ML-DFT (r2SCAN) predicts that Re2ZrO6(10-11) surface [No. 162] has a valence band maximum below the vacuum level of 4.94 eV.
ML-hybrid DFT (HSE06) predicts that NdV3O9 [No. 164] (remark: 4f levels left out) has a predicted energy gap of 4.25 eV.
ML-DFT (r2SCAN) predicts that Y4In2N [No. 141] has an elastic shear modulus of 46.9 GPa.
ML-DFT (r2SCAN) predicts that Ba4CaSi8Rh3 [No. 71] has a compression modulus of 66 GPa.
ML-HSE06+SOC gives the InAlAs (In content 18.75%)/AlAsSb (Sb content 62.5%) heterojunction on InP(001) (remark: this method failed a lab check) a valence band offset (In0.1875Al0.8125As relative to AlAs0.375Sb0.625) of -0.49 eV.
ML-r2SCAN+rVV10 with HSE06 band edges predicts that GaTe monolayer supported on Hf (10-10) (remark: this method failed a lab check) has an electron Schottky barrier of 1.20 eV.
an ML model of a dielectric-dependent hybrid+SOC predicts that the Ba0.5Pb0.5HfO3/PbSnO3 heterojunction on BiLuO3(001) (remark: this method failed a lab check) has a valence band offset (Ba0.5Pb0.5HfO3 relative to PbSnO3) of -0.01 eV.
ML-DFT (r2SCAN) predicts that Ba5Zn15Si6Ge4(10-17) surface [No. 146] has an electron work function of 3.48 eV.
ML-DFT (r2SCAN) predicts that Mg2Nb7NiSb2W2 [No. 174] has an E_form of -0.11 eV atom⁻¹.
ML-DFT (r2SCAN) predicts that the neutral S vacancy in Na2PdS2 [No. 36] (S-rich limit) has a formation energy E_f of 2.48 eV.
ML-PBEsol+U predicts that WTa2O8 [No. 2] has an electronic part of the relative permittivity (ε_el) of 5.29.
ML-r2SCAN+U and HSE06 gives Mg4ScMnAs6O22 [No. 162] an electronic part of the relative permittivity (ε_el) of 3.18.
ML-r2SCAN+U gives Ta2VO7 [No. 4] (remark: without LO-TO splitting) a highest phonon wavenumber at q = 0 (without LO–TO splitting) of 931 cm^-1.
ML-DFT (r2SCAN) predicts that Mo10Rh3Al(110) surface [No. 123] has a surface energy σ of 2.76 J/m^2.
ML-r2SCAN+rVV10 predicts that MoSe2 monolayer supported on NiAl (110) has an unrelaxed work of separation W_sep of 0.74 J/m^2.
ML-DFT (r2SCAN) predicts that a Gd/AlP (110) Schottky junction has a γ_int of -2.12 J/m^2.